Surrogate-model predictions for possibly hypothetical materials

Calculations on Ce2CoGe2 (Cm) with ML-DFT-r2SCAN (remark: probably metallic, and in good metals electrons carry most of the heat) yield a glass limit of κ_lat of 0.609 W m-1 K-1.

With ML-r2SCAN+U, we obtain for Rh2InO4 (P2_1/c) a glass limit of κ_lat of 1.36 W m-1 K-1.

Calculations on RhHf5Au4 (P4/mmm) with ML-DFT-r2SCAN (remark: probably metallic, and in good metals electrons carry most of the heat) yield a glass limit of κ_lat of 0.536 W m-1 K-1.

Calculations on LaCoSb (Pnma) with ML-DFT-r2SCAN (remark: probably metallic, and in good metals electrons carry most of the heat) yield a glass limit of κ_lat of 0.601 W m-1 K-1.

With ML-DFT-r2SCAN, we obtain for TiMoGa6 (P4/mmm) (remark: probably metallic, and in good metals electrons carry most of the heat) a glass limit of κ_lat of 1.12 W m-1 K-1.

Calculations on TeZnAlAs2 (I-4m2) with ML-DFT-r2SCAN (remark: probably metallic, and in good metals electrons carry most of the heat) yield a glass limit of κ_lat of 0.538 W m-1 K-1.

With ML-DFT-r2SCAN, we obtain for YNiP4Ge2 (R-3m) (remark: probably metallic, and in good metals electrons carry most of the heat) a glass limit of κ_lat of 0.97 W m-1 K-1.

With ML-DFT-r2SCAN, we obtain for NaGdMg3Cl10 (P2_1/c) a glass limit of κ_lat of 0.586 W m-1 K-1.

Calculations on Mn2Pd6Ni (C2/m) with ML-DFT-r2SCAN (remark: probably metallic, and in good metals electrons carry most of the heat) yield a glass limit of κ_lat of 0.90 W m-1 K-1.

With ML-DFT-r2SCAN, we obtain for Ba4Mg3F14 (I4/m) a glass limit of κ_lat of 0.93 W m-1 K-1.

Calculations on Sn2Pd4Pt (C2/m) with ML-DFT-r2SCAN (remark: probably metallic, and in good metals electrons carry most of the heat) yield a glass limit of κ_lat of 0.667 W m-1 K-1.

Calculations on Ti3NbZn4Bi16 (C2/m) with ML-DFT-r2SCAN (remark: probably metallic, and in good metals electrons carry most of the heat) yield a glass limit of κ_lat of 0.369 W m-1 K-1.